cubic ScNiSb (110)/orthorhombic Ag2BaSnS4 (001) was studied in ML-r2SCAN+rVV10 with HSE06 band edges, where its valence offset (film less substrate) equals 0.6 eV.

Within ML-r2SCAN+rVV10 with HSE06 band edges, cubic ZnGa2O4 (110)/hexagonal MoTe2 (0001) is found to have a valence offset (film less substrate) of -3.0 eV.

tetragonal AlInAs2 (100) [zincblende (110)]/tetragonal Cu2CdSiTe4 (001) was studied in ML-r2SCAN+rVV10 with HSE06 band edges, where its valence offset (film less substrate) equals -0.5 eV.

Within ML-r2SCAN+rVV10 with HSE06 band edges, orthorhombic InGaN2 (010) [wurtzite (10-10)]/tetragonal Si3Ge (112) [diamond structure (110)], coincidence cell 2 is found to have a valence offset (film less substrate) of -1.3 eV.